ML estimates (not calculations).

According to ML-r2SCAN meta-GGA, Li3La3BiIr3F27 in C2/c has an elastic constant (C44) of 27.2 GPa.
At the ML-r2SCAN meta-GGA level, RaHg in Pmma shows an elastic constant (C44) of 11.1 GPa.
At the ML-r²SCAN+rVV10 level, ZnMnBi4Se8 in P-4 shows an elastic constant (C44) of 17.7 GPa.
At the ML-r2SCAN meta-GGA level, Hf3Ag8In4 in Cm shows an elastic constant (C44) of 42.3 GPa.
At the ML-r2SCAN meta-GGA level, Hf6Bi2N in Fm-3m shows an elastic constant (C44) of 47.7 GPa.
According to ML-r²SCAN+U, KCeP4O12 in P21/c has an elastic constant (C44) of 28.0 GPa.
At the ML-r2SCAN meta-GGA level, In6CuSn2 in P-62m shows an elastic constant (C44) of 7.6 GPa.
According to ML-r2SCAN meta-GGA, Ti2WAs2 in P4/mbm has an elastic constant (C44) of 90.4 GPa.
According to ML-r²SCAN+rVV10, La11Zr3Tl4Bi4N12 in P2/c has an elastic constant (C44) of 27.3 GPa.
According to ML-r2SCAN meta-GGA, Ni2MgSi in P4mm has an elastic constant (C44) of 77.2 GPa.
At the ML-r2SCAN meta-GGA level, V2MnRh3 in Cmmm shows an elastic constant (C44) of 137.3 GPa.
At the ML-r2SCAN meta-GGA level, Mn2SnTe4 in Cmmm shows an elastic constant (C44) of 21.9 GPa.